Estimates, from a fitted model

Nb3O8 (Pmma); ML-estimated energy of formation; -2.8 eV/at. CuH₆CrO₇; ML-estimated energy of formation; -1.0 eV/at.